Calculated results with some random noise added

Compound & Space group & System & Method & Remark & Result \\
\hline
monoclinic HfO2 & - & C–F complex (C_O–F_O) & approximate DFT-HSE06 & - & binding energy (positive if they attract) (Fermi level at the conduction band's bottom) 0.75 eV \\
HfZrO4 & Pc & F–Sr complex (F_O–Sr_Hf), ordered alloy structure & approximate DFT-HSE06 & - & transition level above valence band (-1/-3) 5.39 eV \\
Al2O3 & C2/m & Ga migration by the vacancy mechanism, θ-phase, on Al's site, paired with a vacancy of Al, charge -3 & approximate DFT-HSE06 & - & migration barrier (along [0 1 0]) 2.87 eV \\
wurtzite GaN & P6_3mc & Fe–H complex (Fe_Ga–H_i) & approximate DFT-HSE06 & - & transition level above valence band (+1/0) 1.79 eV \\
4H-SiC & P6_3mc & Be–N complex (Be_Si–N_C) & approximate DFT-HSE06 & - & binding energy (positive if they attract) (Be_Si(-2) + N_C(+1) → Be_Si–N_C(-1)) 1.83 eV \\
zincblende InP & - & diffusion of In-site Mg via In vacancies, net charge -4 & approximate DFT-r2SCAN & The guest and the vacancy have formal charges of one sign, so they may repel, and be kept together only by the definition; In r2SCAN a form with the empty site further from the guest, or the host further rearranged, lies up to 0.2 eV below the lowest compact form & migration barrier (in all three dimensions) 1.95 eV \\
cubic Sc2O3 & Ia-3 & Si–H complex (Si_Sc–H_i) & approximate DFT-HSE06 & - & transition level above valence band (+2/0) 4.08 eV \\
hexagonal BN & - & diffusion of interstitial Co, net charge 0, unpaired electrons: 1 & approximate DFT-HSE06 & - & migration barrier (within the (0 0 1) plane) 0.05 eV \\
Cu2O & Pn-3m & Cl–vacancy complex (Cl_O–V_Cu) & approximate DFT-HSE06 & the host may rearrange around Cl_O(-1) & binding energy (positive if they attract) (Fermi level at the conduction band's bottom) 0.61 eV \\
zincblende SiGe & - & C–P complex (C_Si–P_Si), ordered alloy structure & approximate DFT-HSE06 & C_Si–P_Si(+1) can rearrange into a lower defect; C_Si(0) can rearrange into a lower defect; P_Si(+1) can rearrange into a lower defect & binding energy (positive if they attract) (between neutral defects) 0.17 eV \\
zincblende GaSb & - & Be–vacancy complex (Be_Ga–V_Sb) & approximate DFT-HSE06 & v_Sb can rearrange into a lower defect & binding energy (positive if they attract) (Fermi level at the valence band's top) 0.86 eV \\
ordered crystalline InGaZnO4 & - & diffusion of interstitial As, triply positive & approximate DFT-r2SCAN & - & migration barrier (along [0 1 0]) 1.2 eV \\
hexagonal La2O3 & P-3m1 & Ge–N complex (Ge_La–N_O) & approximate DFT-HSE06 & - & transition level above valence band (+3/+2) 1.48 eV \\
rhombohedral LaAlO3 & R-3c & N on O's site next to a vacancy of O & approximate DFT-HSE06 & N_O–v_O(+5) may not be converged & transition level above valence band (+5/+3) 0.85 eV \\
wurtzite BeO & P6_3mc & B–F complex (B_Be–F_O) & approximate DFT-HSE06 & B_Be–F_O can rearrange into a lower defect & binding energy (positive if they attract) (B_Be(-1) + F_O(0) → B_Be–F_O(-1)) 2.41 eV \\
bixbyite In2O3 & - & vacancy–H complex (V_In–H_i) & approximate DFT-HSE06 & the host may rearrange around v_In–H_i(+1) & binding energy (positive if they attract) (v_In(0) + H_i(+1) → v_In–H_i(+1)) 1.05 eV \\
2H-WSe2 & - & N–Nb complex (N_Se–Nb_W) & approximate DFT-HSE06 & - & transition level above valence band (0/-1) 0.8 eV \\
monoclinic ZrO2 & P2_1/c & Hf–F complex (Hf_Zr–F_i) & approximate DFT-HSE06 & Hf_Zr–F_i(+1) can rearrange into a lower defect; Hf_Zr–F_i can rearrange into a lower defect; F_i(+1) can rearrange into a lower defect; F_i can rearrange into a lower defect & binding energy (positive if they attract) (Hf_Zr(0) + F_i(+1) → Hf_Zr–F_i(+1)) -0.18 eV \\
monoclinic Ga2O3 & - & C–Ge complex (C_O–Ge_Ga) & approximate DFT-HSE06 & the host may rearrange around C_O–Ge_Ga(+7); C_O–Ge_Ga(+7) may not be converged; C_O–Ge_Ga(+5) may not be converged; the host may rearrange around C_O–Ge_Ga(+5) & transition level above valence band (+7/+5) 1.1 eV \\
Ge-I & - & Si–H complex (Si_Ge–H_i) & approximate DFT-HSE06 & - & binding energy (positive if they attract) (Fermi level at the valence band's top) 0.06 eV \\
CuAu-I ordered InGaAs2 & - & Zn–Zn complex (Zn_Ga–Zn_Ga), ordered alloy structure & approximate DFT-HSE06 & - & binding energy (positive if they attract) (Fermi level at the conduction band's bottom) -0.55 eV \\
GeO2 & P42/mnm & As migration by the interstitial mechanism, rutile, charge +5 & approximate DFT-r2SCAN & - & migration barrier (along [1 0 0]) 1.75 eV \\
alpha-quartz SiO2 & - & B–C complex (B_Si–C_Si) & approximate DFT-HSE06 & - & binding energy (positive if they attract) (Fermi level at mid-gap) -0.04 eV \\
β-Si3N4 & - & C–Ti complex (C_Si–Ti_Si) & approximate DFT-HSE06 & - & binding energy (positive if they attract) (C_Si(0) + Ti_Si(0) → C_Si–Ti_Si(0)) 0.8 eV \\